Formula & Symmetry & System & Functional & Result \\
\hline
NiSiAs(100) surface & P21/c & - & ML-RPBE & ΔE_S (RPBE) -0.16 eV \\
YScTa2Si4(210) surface & F-43m & - & an ML model of the study of adsorption in HSE06+D4 (starting from r2SCAN's structures) & E_ads(O) from HSE06+D4 -2.05 eV \\
PuO(OH) & P21/m & (001) surface & ML-r2SCAN & r2SCAN-calculated hydrogen adsorption energy ΔE_H 0.20 eV \\
HfTe9In2(100) surface & Amm2 & - & an ML model of the study of adsorption in HSE06 (starting from r2SCAN's structures) & CO adsorption energy (HSE06) -0.08 eV \\
Li2YSi3Ni(11-3) surface & P21/c & - & ML-RPBE & ΔE_O (RPBE) -1.62 eV \\
Ba2InN(001) surface & Cmcm & - & ML-r2SCAN & r2SCAN-calculated hydrogen adsorption energy ΔE_H -0.74 eV \\
YHf3N3(01-12) surface & R-3m & - & ML-RPBE & ΔE_N (RPBE) -2.69 eV \\
CaSr3O4 & Cmmm & (100) surface & an ML model of the study of adsorption in HSE06 (starting from r2SCAN's structures) & HSE06 ΔE_ads(F) 0.82 eV \\
La2ThS5(001) surface & Pnma & - & an ML model of the study of adsorption in HSE06 (starting from r2SCAN's structures) & CH3 adsorption energy (HSE06) 1.39 eV \\
ScVO4(110) surface & C2/m & - & an ML model of the study of adsorption in HSE06+D4 (starting from r2SCAN's structures) & E_ads(H) from HSE06+D4 -0.36 eV \\
Rh5Si3(100) surface & Pbam & - & ML-r2SCAN & r2SCAN-calculated carbon adsorption energy ΔE_C 2.52 eV \\
BaGa2O2S2(011) surface & Cccm & - & an ML model of the study of adsorption in HSE06 (starting from r2SCAN+rVV10's structures) & HSE06 ΔE_ads(O) 2.27 eV \\
Mn3Nb(PO4)4 & P1 & (10-1) surface & ML-r2SCAN & r2SCAN-calculated nitrogen adsorption energy ΔE_N 1.76 eV \\
Ta2GaB2 & Cmmm & (111) surface & an ML model of the study of adsorption in HSE06 (starting from r2SCAN's structures) & HSE06 ΔE_ads(O) -1.37 eV \\
ZrRuTe4(101) surface & P21/m & - & ML-RPBE & ΔE_S (RPBE) 0.04 eV \\
Ta2SbFe3 & P63/mmc & (0001) surface & ML-r2SCAN & *H2O adsorption energy ΔE from r2SCAN -0.89 eV \\